Rough figures, taken from calculations and perturbed at random.

Within the approximate HSE06 hybrid DFT approximation, the complex binding energy (neutral defects, energy cost of separating the pair) for a gallium–silicon defect pair (Ga_Si–Si_C) in 4H-SiC (#186) (remark: Ga_Si–Si_C can rearrange into a lower defect) takes the value about 0.51 eV.
Checked the approximate r2SCAN+rVV10 with HSE06 band edges valence band discontinuity ΔE_v (positive if higher in Cs2GeF6) for the cubic Cs2GeF6(111)/6H SiC(0001)B interface and got -6.71 eV.
The approximate r2SCAN meta-GGA value of the 3D migration energy E_m (upper bound) for Ge migration by the interstitial mechanism in ZnO (P63mc, wurtzite, charge +4) (remark: In r2SCAN a form with the displaced host atom further from the guest, or the host further rearranged, lies up to 0.5 eV below the lowest compact form) is about 1.83 eV.
If you need the segregation energy per point defect for the Ru (10-15) GB co-doped with C (interstitial positions 1 and 3) and O (small-volume substitutional position), approximate r2SCAN (Ansatz, on a learned potential's structure, coarse mesh) gives -1.65 eV.
Note on the CoSi2/Si(110) interface, with segregated Ir (remark: this method failed its lab check): hole injection barrier with approximate r2SCAN with HSE06 band edges is 0.56 eV.
This section concerns I4/mcm KN3(001) on P-4m2 InGaAs2(100) [zincblende (110)], whose work of interfacial separation in approximate r2SCAN+rVV10 is 0.1 J m-2.
For migration of the hafnium interstitial in bulk 2H-WSe2 (#194, +2 charge state, unpaired electrons: 2) (remark: r2SCAN's barrier changed by -0.15 eV from the smaller supercell to the larger, so it may not be converged in the cell's size), the E_m in the (0 0 1) plane expected from approximate HSE06 hybrid DFT is 0.9 eV.
System: a Σ3(112) grain boundary in W with H in hole 3 and Si for its tight atom; functional: approximate r2SCAN (Ansatz, on a learned potential's structure, grain ang: 14, mesh ang: 24); segregation energy per point defect: -0.09 eV.
Question: For F on O's site next to interstitial H in rhombohedral LaAlO3 (R-3c), what is the complex binding energy (F_O⁺ + H_i⁺ -> (F_O–H_i)²⁺, energy cost of separating the pair) in approximate HSE06 hybrid DFT? Answer: about 0.1 eV.
In the case of a zinc–vacancy defect pair (Zn_Ga–V_Ga) in zinc-blende GaAs (#216) (remark: Zn_Ga–v_Ga(0) can rearrange into a lower defect; the host may rearrange around Zn_Ga–v_Ga(0); the host may rearrange around Zn_Ga–v_Ga(-1); Zn_Ga–v_Ga can rearrange into a lower defect), the charge-state transition level (0/-) under the CBM from approximate HSE06 hybrid DFT is 1.14 eV.
In this work, the conduction band discontinuity ΔE_c (positive if higher in LaOBr) for LaOBr on Bi2Se3 at the approximate r2SCAN+rVV10 with HSE06 band edges level is 2.73 eV.
If approximate r2SCAN meta-GGA is used for scandium substituted for gallium or indium at the interface between In0.25Ga0.75As and the GaAs(001) substrate (2D concentration of 1.56×10¹⁴ atoms per cm²), the resulting partition energy E_part (in In0.25Ga0.75As − in GaAs) is about -0.35 eV.
Approximate r2SCAN+rVV10 with HSE06 band edges puts the hole injection barrier for monolayer ZrSe2 on Ti(10-10) (remark: the sheet didn't stay whole; this method failed a lab check: a barrier's change between two contacts, against spectra) at about 0.37 eV.
[approximate r2SCAN meta-GGA] The 3D migration energy E_m (upper bound) for diffusion of the Si_Sn-V_Sn complex in rutile SnO2 (#136, -4 charge state) is 2.57 eV.
The approximate HSE06 hybrid DFT value of the complex binding energy (E_F at the CBM, energy cost of separating the pair) for C on Si's site next to interstitial Li in α-quartz SiO2 (P3221) (remark: C_Si–Li_i can rearrange into a lower defect; some electrons of C_Si(-2) may be the host's own; the host may rearrange around C_Si(-2); the host may rearrange around Li_i(-1)) is 2.18 eV.
For diffusion of the Au_Cu-V_Cu complex in fcc Cu (#225), the diffusional activation energy expected from approximate r2SCAN meta-GGA is 1.54 eV.
